Surrogate-model predictions

m-ZrO2, complex of a Fe interstitial defect and an Y-for-Zr substitution
functional: ML-estimated HSE06
pairing energy for Y_Zr^{-} + Fe_i^{-} -> (Y_Zr–Fe_i)^{2-} (positive means attraction): 0.08 eV

zinc blende CdTe (space group F-43m, cubic), complex of an O interstitial defect and a Cu interstitial defect
functional: ML-predicted HSE06
pairing energy for Cu_i^{+} + O_i^{0} -> (Cu_i–O_i)^{+} (positive means attraction): 0.19 eV

monoclinic HfO2 (space group P2_1/c, monoclinic), complex of a Re-for-Hf substitution and a Cd-for-Hf substitution
functional: surrogate HSE06
pairing energy for neutral pair from neutral constituents (positive means attraction): 5.17 eV

C (space group Fd-3m, cubic), complex of substitutional Sc and substitutional Cd
functional: ML-HSE06
pairing energy for Cd_C^{-} + Sc_C^{-} -> (Cd_C–Sc_C)^{2-} (positive means attraction): 1.82 eV

alpha-Al2O3, complex of an Y-for-Al substitution and a Se-for-O substitution
functional: estimated HSE06
pairing energy for neutral pair from neutral constituents (positive means attraction): 0.16 eV

quartz (SiO2) (space group P3_221, trigonal), complex of the Si self-interstitial and a N-for-O substitution
functional: ML-estimated HSE06
pairing energy for N_O^{-} + Si_i^{2+} -> (N_O–Si_i)^{+} (positive means attraction): 4.51 eV

2H-MoS2 (space group P63/mmc), Cl on S's site next to interstitial O
functional: surrogate HSE06
pairing energy for neutral pair from neutral constituents (positive means attraction): 0.15 eV

hexagonal La2O3 (space group P-3m1), As on La's site next to Hf on La's site
functional: ML-predicted HSE06
pairing energy for As_La^{0} + Hf_La^{+} -> (As_La–Hf_La)^{+} (positive means attraction): 0.41 eV

rhombohedral perovskite AlLaO3, complex of a Ti-for-Al substitution and a C-for-O substitution
functional: ML-HSE06
pairing energy for C_O^{-} + Ti_Al^{+} -> (C_O–Ti_Al)^{0} (positive means attraction): 0.67 eV

zinc-blende ZnS (space group F-43m), Lu on Zn's site next to Mg on Zn's site
functional: ML-HSE06
pairing energy for EF = Ev + Eg/2 (positive means attraction): 0.07 eV

rutile GeO2, complex of an In-for-Ge substitution and an In-for-Ge substitution
functional: ML-estimated HSE06
pairing energy for neutral pair from neutral constituents (positive means attraction): 0.61 eV

InGaZnO4 (space group P2/m), Ge on In's site next to interstitial Li, an ordered alloy
functional: ML-predicted HSE06
pairing energy for Ge_In^{+} + Li_i^{+} -> (Ge_In–Li_i)^{2+} (positive means attraction): -0.24 eV

zinc blende InP, complex of a Si-for-In substitution and a La-for-In substitution
functional: surrogate HSE06
pairing energy for neutral pair from neutral constituents (positive means attraction): 0.15 eV

wurtzite GaN, complex of a Cu-for-Ga substitution and a C-for-Ga substitution
functional: ML-estimated HSE06
pairing energy for EF = Ev + Eg/2 (positive means attraction): 1.19 eV

bixbyite Y2O3, complex of a Sc-for-Y substitution and an Ag-for-Y substitution
functional: estimated HSE06
pairing energy for Ag_Y^{2-} + Sc_Y^{0} -> (Ag_Y–Sc_Y)^{2-} (positive means attraction): 0.15 eV

zinc blende SiGe (space group F-43m, cubic), complex of a Sn-for-Ge substitution and an Al-for-Si substitution, atomically ordered alloy
functional: ML-estimated HSE06
pairing energy for p-type limit, EF = Ev (positive means attraction): -0.05 eV

2H-WSe2, complex of a P-for-W substitution and a P-for-Se substitution
functional: estimated HSE06
pairing energy for neutral pair from neutral constituents (positive means attraction): 0.82 eV

CuAu-I ordered GaInAs2 (space group P-4m2, tetragonal), complex of a Mg-for-Ga substitution and a Mg-for-Ga substitution, atomically ordered alloy
functional: estimated HSE06
pairing energy for neutral pair from neutral constituents (positive means attraction): -0.1 eV

zinc blende GaAs (space group F-43m, cubic), complex of a H interstitial defect and a Sr-for-Ga substitution
functional: surrogate HSE06
pairing energy for neutral pair from neutral constituents (positive means attraction): 2.14 eV

rutile SnO2 (space group P42/mnm), La on Sn's site next to Zr on Sn's site
functional: surrogate HSE06
pairing energy for La_Sn^{0} + Zr_Sn^{0} -> (La_Sn–Zr_Sn)^{0} (positive means attraction): 0.4 eV

diamond cubic Si (space group Fd-3m, cubic), complex of a vanadium interstitial defect and a Ni interstitial defect
functional: surrogate HSE06
pairing energy for Ni_i^{0} + vanadium_i^{2+} -> (Ni_i–vanadium_i)^{2+} (positive means attraction): 0.19 eV

fluorite CaF2, complex of the F self-interstitial and a Cl interstitial defect
functional: surrogate HSE06
pairing energy for Cl_i^{+} + F_i^{-} -> (Cl_i–F_i)^{0} (positive means attraction): 1.19 eV

beta-Ga2O3 (space group C2/m), interstitial Ga next to interstitial Li
functional: surrogate HSE06
pairing energy for Ga_i^{3+} + Li_i^{+} -> (Ga_i–Li_i)^{4+} (positive means attraction): -0.84 eV

hexagonal BN, complex of a Se-for-N substitution and a C-for-N substitution
functional: surrogate HSE06
pairing energy for C_N^{0} + Se_N^{+} -> (C_N–Se_N)^{+} (positive means attraction): 0.14 eV

diamond-cubic Ge (space group Fd-3m), As on Ge's site next to O on Ge's site
functional: ML-HSE06
pairing energy for EF = Ev + Eg/2 (positive means attraction): 1.05 eV

rutile TiO2 (space group P4_2/mnm, tetragonal), complex of the Ti vacancy and a P-for-O substitution
functional: ML-estimated HSE06
pairing energy for EF = Ev + Eg/2 (positive means attraction): 3.35 eV

4H-SiC (space group P6_3mc, hexagonal), complex of an O interstitial defect and a Se-for-Si substitution
functional: ML-estimated HSE06
pairing energy for neutral pair from neutral constituents (positive means attraction): 1.87 eV

B1 MgO, complex of a H interstitial defect and an As-for-O substitution
functional: ML-predicted HSE06
pairing energy for As_O^{-} + H_i^{-} -> (As_O–H_i)^{2-} (positive means attraction): -0.04 eV

β-Si3N4, complex of the Si self-interstitial and a Sn-for-Si substitution
functional: ML-predicted HSE06
pairing energy for neutral pair from neutral constituents (positive means attraction): 2.06 eV

sinoite (Si2N2O), complex of an O antisite on the N site and a F-for-O substitution
functional: ML-HSE06
pairing energy for neutral pair from neutral constituents (positive means attraction): 3.13 eV

bixbyite In2O3 (space group Ia-3, cubic), complex of a Cu interstitial defect and a Mg-for-In substitution
functional: estimated HSE06
pairing energy for neutral pair from neutral constituents (positive means attraction): 2.67 eV

w-AlN, complex of a Nb-for-Al substitution and a Hf-for-Al substitution
functional: ML-estimated HSE06
pairing energy for Hf_Al^{+} + Nb_Al^{0} -> (Hf_Al–Nb_Al)^{+} (positive means attraction): 0.54 eV